crystalline InRu on top of a-Al₂O₃, with 7 O/nm² at the interface / ML-r²SCAN (remark: a learned potential made the glass; this method failed a lab check) / effective work function (EWF) 5.32 eV
BaIn₂Se₄ (space group No. 97) / ML-HSE / optical dielectric constant 5.64
film of Tl(0001) on B-type pentoxide-type Ta₂O₅(111) / ML-r2SCAN+rVV10 (remark: this method failed a lab check) / separation work 0.45 J m-2
C15H7F3P2OS (space group P-1) / ML-r2SCAN+rVV10 / average electron effective mass 5.6 mₑ
neodymium hydroxychloride (space group No. 11) / ML-r²SCAN / static ε_r 9.8
(001)-oriented SnV₂O₆ surface (space group No. 15), from the bulk band edges / ML-r²SCAN / ionization potential (IP) 6.00 eV
a-Fe–Co–B (90 at.% Fe, 4 at.% Co and 6 at.% B) / ML-r²SCAN (remark: a learned potential made the glass; the modulus is about 15% above a fully relaxed glass's) / E-modulus 150 GPa
CsNiCl3-type caesium cadmium bromide, native Br interstitial / ML-DD-RSH-CAM (remark: further charges may be stable) / (0/+) defect level above the top of the valence band 2.20 eV
β-Ta₂N(10-10)/tetragonal InGaSb₂(100) [zincblende (110)] / ML-r2SCAN+rVV10 (remark: this method failed a lab check) / ideal work of separation (W_sep) 2.10 J m-2
Tl₄Zr₃Te₈ (space group No. 213) / ML-r2SCAN+rVV10, without spin-orbit coupling, over all directions / average electron effective mass 1.03 mₑ
tetragonal InGaAs₂(100) [zincblende (110)] with a rhombohedral B₆P(01-12) overlayer / ML-r2SCAN+rVV10 with HSE06 band edges / VBM of the film relative to the substrate -1.24 eV
Al₂V₄O₁₃ (space group No. 14), neutral vanadium vacancy, V-rich limit / ML-r2SCAN+U / defect formation enthalpy ΔH_f 11.26 eV
RaCr(VO4)2 (space group P43) / ML-r2SCAN+U / average electron effective mass 18.0 mₑ
Ag2CdSnS4 (space group I-4) / ML-r2SCAN+rVV10 / average electron effective mass 0.148 mₑ
Hf₂TiN₃ (space group No. 164) / ML-r²SCAN / ρ(300 K) 24.3 μΩ·cm
(100)-oriented Ni₅Ir₂Zn surface (space group No. 123) / ML-r²SCAN / E_surf 2.30 J m-2